Within ML-r2SCAN+rVV10, a-As26Te53Se21 (remark: a learned potential made the glass) is found to have an E of 18 GPa.
a-W0.7Si0.15Nb0.15O1.95N0.55 was studied in ML-r2SCAN (remark: a learned potential made the glass), where its static k value equals 13.
The silver vacancy (V_Ag) in AgSeTl (P21/m) (at the chemical potential limit most favorable to the defect) was studied in ML-r2SCAN+rVV10 with HSE06 band edges (remark: further charges may be stable), where its formation energy ΔE_f with the Fermi level at the center of the bandgap equals 0.0 eV.
Within ML-r2SCAN+rVV10, a LaMg (110) [Pm-3m]/GaS (0001) [P63/mmc] stack (remark: this method failed a lab check) is found to have a work of separation per unit area of 1.2 J/m².
Nb(110) on RuB2(110) (ruthenium diboride structure) was studied in ML-r2SCAN+rVV10 (remark: this method failed a lab check), where its interface separation energy equals 4.9 J/m².
Within ML-r2SCAN, a (101)-oriented Ni3P8Ru surface (P2/m) is found to have an E_surf of 1.2 J/m².
Ba6GeN4Si3 (Cmme) was studied in ML-r2SCAN, where its plasma frequency ω_p equals 1.6 eV.
Ba2Ge6O9Ra (I222) was studied in ML-r2SCAN+U, where its hole effective mass m_p* equals 1.2 m_0.
Ta8Ca (I4/mmm) was studied in ML-r2SCAN, where its modulus of elasticity in shear equals 51 GPa.
Cr3Si2O12F2 (P1) was studied in ML-r2SCAN+U, where its hole effective mass m_p* equals 8 m_0.
Within ML-r2SCAN, Al2O12P3Rb3 (Cmc21) is found to have a hole effective mass m_p* of 15 m_0.
Within ML-r2SCAN, La2Ni4SbP3 (P-4m2) is found to have a bulk modulus of 127 GPa.
Within ML-r2SCAN+rVV10, C3H16F7N (P63) (remark: without LO-TO splitting) is found to have a highest optical phonon frequency at Γ of 3285 1/cm.
Within ML-HSE06, Cl2K2PbTe (I4/mmm) is found to have a predicted bandgap energy of 1.7 eV.
Within ML-r2SCAN, Ag3Y/a-SiO2 (remark: a learned potential made the glass) is found to have an unrelaxed work of separation of 1.2 J/m².
Within ML-r2SCAN, Li4Sb3NbO12 (R3) is found to have an ion-clamped dielectric constant (r²SCAN) of 4.1.
Within ML-r2SCAN with hybrid band edges, a-Y0.7Ge0.3O1.65 in contact with Ge (remark: a learned potential made the glass; this method failed a lab check) is found to have a conduction-band edge of Y0.7Ge0.3O1.65 above that of Ge of 2.3 eV.
Within ML-r2SCAN, a (101)-oriented SiZn2 surface (I4/mmm) is found to have a WF of 4.3 eV.
a-Al0.5Si0.5N1.17 in contact with Si was studied in ML-r2SCAN with hybrid band edges (remark: a learned potential made the glass; this method failed a lab check), where its conduction-band edge of Al0.5Si0.5N1.17 above that of Si equals 1.3 eV.
The (10-13) surface of La3Mg2ScIn12 (P6/mmm) was studied in ML-r2SCAN, where its WF equals 3.8 eV.
amorphous Sn88Fe12 oxynitride with 16% N was studied in ML-r2SCAN (remark: a learned potential made the glass), where its static k value equals 18.
a (11-20)-oriented B2Ir3Mg surface (P6/mmm) was studied in ML-r2SCAN, where its WF equals 4.7 eV.
Within ML-r2SCAN+rVV10, MnRbScSe3 (Amm2) is found to have a formation enthalpy of -1.5 eV per atom.
Within ML-r2SCAN with HSE06's shift, a-Ge18As10Se72 (remark: a learned potential made the glass; this method failed a lab check) is found to have a predicted optical band gap E_g from the Tauc plot of 1.7 eV.
Within ML-r2SCAN, I solute in Cu at 850 K is found to have a free energy of solute segregation to grain boundaries of -1.3 eV.
Cd (0001) on C-terminated Ti3AlC (001) was studied in ML-r2SCAN+rVV10 (remark: this method failed a lab check), where its interface separation energy equals 1.6 J/m².
Within an ML model of an optimally tuned hybrid with spin-orbit coupling, AsHfNaO6Sr (F-43m) is found to have a predicted bandgap energy of 6.2 eV.
Within ML-G0W0 with spin-orbit coupling, Hf3Bi2Ni3O12 (P21/m) is found to have a predicted bandgap energy of 3.1 eV.
a (101)-oriented AgAl2Zr2 surface (C2/m) was studied in ML-r2SCAN, where its E_surf equals 1.7 J/m².
Within ML-r2SCAN+rVV10 with HSE06 band edges, single-layer PdSe2 on a PdBi2 electrode (remark: this method failed a lab check) is found to have an electron Schottky barrier of 0.6 eV.
Interstitial In in Sc4In3N7 (P4/nmm) (in the growth that favours it most) was studied in ML-r2SCAN with HSE06 band edges (remark: further charges may be stable), where its formation energy ΔE_f with the Fermi level at the center of the bandgap equals 3.4 eV.
Within ML-r2SCAN, a dilute Mg solute in Ta (tantalum) (Im-3m) is found to have a solution enthalpy referenced to the pure solute element of 1.2 eV.